Throughout this document, values are a machine-learned model's estimates of what the named functional would produce, not calculations or measurements. Some random noise has been added.

We report the estimated HSE06 hybrid DFT total binding energy for a dopant-vacancy complex of composition SNV in diamond cubic Si (Fd-3m) (remark: all defects neutral) as 5.7 eV.
Based on estimated HSE06 hybrid DFT, the E_b (energy released on pairing) for neutral pair from neutral constituents for a Zr dopant on a Si site next to the O interstitial (Zr_Si–O_i) in β-Si3N4 (P63/m, no. 176) is estimated at 1.1 eV.
For a layer of La(001) on a substrate of GaN(11-20) (wurtzite type) with Al impurities at 2.6e14 cm⁻² sandwiched between them (remark: not checked against measurements), estimated r2SCAN meta-GGA gives the interfacial work of separation as 2.4 J/m².
At the estimated HSE06 hybrid DFT level, the overall cluster binding energy (all species neutral, positive when more stable than the fully separated parts) for the In2V complex in α-germanium is 1.7 eV.
Here the interfacial dopant segregation energy for the Cl_i defect at the interface that Si(100) forms with WNi<sub>4</sub> (relaxed from COD 1523560) (remark: an idealized interface) is given by estimated r2SCAN meta-GGA as about -3.6 eV.
Method: estimated r2SCAN meta-GGA; property: relaxed separation work; structure: CeO<sub>2</sub>(111) (fluorite type) coated with In(101), with 1.1e15 atoms/cm² of Al at the boundary (remark: not checked against measurements); value: about 1.2 J/m².
If you need the pairing energy (neutral pair from neutral constituents, > 0 is attractive) for the C_Hf-Ta_i associate in ordered Hf0.5Zr0.5O2 (Pc, no. 7, ordered mixed crystal), estimated HSE06 hybrid DFT gives about 4.9 eV.
The estimated r2SCAN meta-GGA number for the energy of segregation (dopant at the optimal interface site minus dopant in the semiconductor) of a single Bi atom replacing Si at an interface site in the CoSi/Si(111) stack (remark: an idealized interface) is about -1.5 eV.
For a hydrogen–lithium defect pair (Hᵢ–Liᵢ) in cubic O₃Y₂, estimated HSE06 hybrid DFT gives the E_bind (positive means attraction) for neutral pair from neutral constituents as about 1.1 eV.
Within the estimated HSE06 hybrid DFT approximation, the association energy (neutral defects, positive if bound) for a chlorine–sodium defect pair (Cl_i–Na_i) in h-BN takes the value 4.42 eV.
Our estimated r2SCAN meta-GGA estimate of the relaxed separation work (lower of the values for leaving the impurity on the film or on the substrate) for Ta(110)/Ti<sub>2</sub>N(111) (anti-rutile type) with Mg impurities at 6.2e14 cm⁻² between film and substrate (remark: not checked against measurements) is 1.39 J/m².
Based on estimated HSE06 hybrid DFT, the binding energy E_b for neutral defects (positive if bound) for the manganese-niobium pair (Mn_i–Nb_i) in ZnTe (F-43m) is estimated at 2.4 eV.
With the estimated r2SCAN meta-GGA functional, the interface segregation energy (lowest-energy interface site minus semiconductor bulk site) for the Bi_Si substitutional defect at the interface between EuSi<sub>2</sub> and Si(110) (remark: an idealized interface) works out to -2.2 eV.
Checked the estimated HSE06 hybrid DFT overall binding energy for a vacancy decorated with one Bi and two In on adjacent substitutional sites in diamond-cubic Ge (Fd-3m) (remark: all defects neutral) and got about 3.6 eV.
The entry for the vacancy-centred Be3V cluster in diamond-cubic Ge (Fd-3m) after capturing an interstitial Ni atom records the estimated HSE06 hybrid DFT trapping energy (energy released when the neutral cluster binds one more neutral interstitial) as about 1.78 eV.
Our estimated r2SCAN meta-GGA estimate of the segregation energy (final minus initial energy as the dopant leaves the semiconductor interior for the best interface site) for Sc on Si(100) with one Nb atom in an interstitial position at the interface (remark: an idealized interface) is -2.0 eV.
What does estimated HSE06 hybrid DFT give for the binding energy for neutral pair from neutral constituents (energy cost of separating the pair) of Ta on Be's site next to interstitial Pt in wurtzite BeO (P63mc)? 2.69 eV.
